Note: every value here is a machine-learned estimate of the named method's result; none was calculated or measured. Some random noise has been added.

ML-estimated DFT (r2SCAN) predicts the work of separation (relaxed separated slabs minus the joined interface, per unit area, with the impurity on its preferred side) for an interface holding phosphorus at an areal density of 9.9 nm^-2 between Sb(0001) and HfO2(-111) (baddeleyite type) (remark: not checked against measurements) to be 0.5 J/m².
In the case of a pair made of a missing lanthanum atom and fluorine on the oxygen site in hexagonal lanthana (P-3m1), the pair binding energy for neutral pair from neutral constituents (energy released on pairing) from ML-estimated hybrid DFT (HSE06) is 3.8 eV.
The ML-estimated r2SCAN+rVV10 result for the work of adhesion (energy per area to part the interface into relaxed surfaces, leaving the impurity where the energy is lower) of the Cu(111)/orthorhombic perovskite-structured LaScO3(100) junction incorporating 4.4 atoms of chromium per square nanometre (remark: this method failed a lab check: a work of adhesion's change between two substrates) is about 1.24 J/m².
Applied to an extra gold atom between lattice sites at the junction of Ni2B (relaxed from COD 1511265) and Si(100) (remark: an idealized interface), ML-estimated DFT (r2SCAN) gives the interface segregation energy (referenced to the dopant inside the semiconductor, negative if the best interface site attracts it) as -1.85 eV.
For a system consisting of an extra tantalum atom between lattice sites at the Si(100) face beneath a layer of a-Ta0.7La0.3O2.2 (remark: an idealized interface; a learned potential made the glass), the ML-estimated DFT (r2SCAN) minimum segregation energy (interface minus semiconductor interior, at the most favourable site) is -0.08 eV.
System: the nearest-neighbour pair of substitutional sodium on the W site and the chlorine adatom in single-layer WSe2 (remark: all defects neutral); functional: ML-estimated hybrid DFT (HSE06); pairwise binding energy: 1.3 eV.
With the ML-estimated DFT (r2SCAN) functional, the relaxed separation work (lower of the values for leaving the impurity on the film or on the substrate) for the Ag(111)-on-Mn5Si3-structured Ti5Si3(10-10) interface carrying 13.9 atoms/nm² of oxygen (remark: not checked against measurements) works out to 0.3 J/m².
The ML-estimated hybrid DFT (HSE06) data give the association energy for neutral pair from neutral constituents (positive if bound) for a vacancy of O next to interstitial Sc in Si2N2O (Cmc21) as about 2.5 eV.
As for Al(001) bonded to B-terminated aluminium diboride-structured AlB2(0001) with 1.1e15 titanium atoms per square centimetre in between (remark: not checked against measurements), the work of separation after relaxation with ML-estimated DFT (r2SCAN) comes out at 3.56 J/m².
In ML-estimated DFT (r2SCAN), the interfacial work of separation (both surfaces relaxed, impurity retained by the one that binds it more strongly) associated with Ag(001) on C40-structured NbSi2(11-21) with nitrogen at 1 monolayer coverage trapped beneath the film (remark: not checked against measurements) is about 0.8 J/m².
According to ML-estimated DFT (r2SCAN), the segregation energy per dopant atom for platinum at an interstitial site where Mo3Si meets SiGe(110) (remark: an idealized interface) equals -1.97 eV.
Within ML-estimated DFT (r2SCAN), the segregation energy per dopant atom for an extra chromium atom between lattice sites at the plane of contact between a-Dy0.9Si0.1O1.55 and SiGe(100) (remark: an idealized interface; a learned potential made the glass) comes to about -6.9 eV.
